AuSb2 deposited on BeTe(110) by ML-r²SCAN with HSE06 band edges (remark: this method failed a lab check) -> electron Schottky barrier 1.84 eV
RhPb2 deposited on Si(111) by ML-r²SCAN with HSE06 band edges (remark: this method failed a lab check) -> electron Schottky barrier 0.63 eV
YCu2 on H-terminated diamond(110) by ML-r²SCAN with HSE06 band edges (remark: this method failed a lab check) -> electron Schottky barrier 3.99 eV
TiOs deposited on AlGaSb2(001) by ML-r²SCAN with HSE06 band edges (remark: this method failed a lab check) -> electron Schottky barrier 0.53 eV
Zr3Au on Si(110) by ML-r²SCAN with HSE06 band edges (remark: this method failed a lab check) -> electron Schottky barrier 0.33 eV
Be5Au deposited on CdSe(0001) by ML-r²SCAN with HSE06 band edges (remark: this method failed a lab check) -> electron Schottky barrier -0.49 eV
LaSi deposited on c-BN(110) by ML-r²SCAN with HSE06 band edges (remark: this method failed a lab check) -> electron Schottky barrier 2.27 eV
PdCu3 deposited on CdTe(110) by ML-r²SCAN with HSE06 band edges (remark: this method failed a lab check) -> electron Schottky barrier 0.18 eV
CuTe deposited on BAs(001) by ML-r²SCAN with HSE06 band edges (remark: this method failed a lab check) -> electron Schottky barrier 1.30 eV
TiRu deposited on 6H-SiC(000-1) by ML-r²SCAN with HSE06 band edges (remark: this method failed a lab check) -> electron Schottky barrier 1.49 eV
LaSn3 deposited on 4H-SiC(0001) by ML-r²SCAN with HSE06 band edges (remark: this method failed a lab check) -> electron Schottky barrier 1.32 eV
InBi deposited on ZnSe(001) by ML-r²SCAN with HSE06 band edges (remark: this method failed a lab check) -> electron Schottky barrier 1.12 eV